# A fitted model's guesses for real and hypothetical materials (not simulated directly)

* orthorhombic Er3Pd4Al4 (No. 71): ML-DFT-r2SCAN states at Fermi level 0.504 per eV per atom
* orthorhombic YAu2 (No. 71): ML-MS2 Young's modulus 85 GPa
* sodium iodide (100) [Fm-3m]/molybdenum trioxide (100) [Pnma]: ML-r2SCAN+rVV10 interface dipole -0.76 eV
* tetragonal Ta7Mn2Nb2V21 (No. 111): ML-DFT-r2SCAN width of hyperbolic range 0.000 eV
* tetragonal Cu2MnSnTe4 (No. 121): ML-DFT-PBEsol estimated least direct gap 0.14 eV
* orthorhombic NaLi3Eu4N4 (No. 38): ML-DFT-r2SCAN lead of parallel spins over the best other order 6 meV per magnetic atom
* CsKO (R-3m): ML-DFT-r2SCAN r2SCAN gap without the coupling 2.03 eV
* Ra4PrPuMn2O10 (Pc): ML-DFT-r2SCAN hole mass (along c) 6.5 m_e
* hexagonal LaPd2Pt8 (No. 174): ML-DFT-r2SCAN cohesive energy with spin-orbit coupling 5.27 eV/atom
* Mn5Nb4GaCu2W (R3m): ML-DFT-r2SCAN states at Fermi level 0.65 per eV per atom
* cubic V6PdBe (No. 200): ML-DFT-r2SCAN bulk over shear modulus 2.06
* triclinic CoO(NO2)F (No. 2): ML-r2SCAN+U+rVV10 volume 11.4 Å³ per atom
* rhombohedral HfP2CN2 (No. 166): ML-DFT-r2SCAN Young's modulus 65 GPa
* trigonal K2OsF6 (No. 164): ML-DFT-HSE06 birefringence 0.022
* Ca5H5Br2Cl3 (Cm): ML-r2SCAN+rVV10 density 2.74 g/cm³
* cubic Ag4Hf3S8 (No. 198): ML-DFT-r2SCAN hydrostatic bulk modulus 65 GPa
* orthorhombic Mg5Sr6Sn (No. 65): ML-DFT-r2SCAN interband ε2 (0.5 eV) 69
* monoclinic CrHg5Cl11 (No. 12): ML-r2SCAN+rVV10 vibrational free energy (200 K) -9.6 meV/atom
* orthorhombic BeZn2Cu3O6 (No. 44): ML-DFT-r2SCAN gap slope with pressure 0 meV/GPa
* tetragonal CaSc2In (No. 99): ML-DFT-r2SCAN width of hyperbolic range 0.000 eV
* monoclinic LaY6Al2 (No. 12): ML-DFT-r2SCAN Poisson ratio 0.245
* nickel oxide (100) [Fm-3m]/lead titanate (100) [P4mm]: ML-r2SCAN+rVV10 interface dipole -0.17 eV
* monoclinic YS2 (No. 14): ML-DFT-r2SCAN electron polaron binding 30 meV
* Ag6TaNbSe8 (F-43m): ML-DFT-r2SCAN hole Frohlich coupling 0.281
* LuS2 (P21/c): ML-r2SCAN shifted to the HSE06 gap efficiency of an ideal solar cell 0.5 μm thick by direct absorption 1.6 %
* monoclinic Y2Ir2Al (No. 15): ML-DFT-r2SCAN states at Fermi level with spin-orbit coupling 0.531 per eV per atom
* cubic Ti3Zn3Se (No. 227): ML-DFT-r2SCAN highest phonon frequency 303 cm-1
* KLiCaS2 (I-4m2): ML-r2SCAN+SOC conduction spin splitting 0.0 meV
* Mg8CuAg3N4 (Pbam): ML-DFT-r2SCAN cohesive energy 3.32 eV/atom
* triclinic H32IrC36SClO5 (No. 1): ML-r2SCAN+rVV10 distance to the next conduction band 0.15 eV
* Ca2PtZn5 (Cmcm): ML-DFT-r2SCAN mean interband ε2 from 800 to 2500 nm 55.3